Surrogate-model predictions

A nearest-neighbor Mo_Hf–Ta_Hf pair in hafnium oxide HfO2 [Pca2_1] was studied in estimated HSE06 (remark: shallow levels aren't counted), where its transition level above valence band (+2/+1) equals 3.05 eV.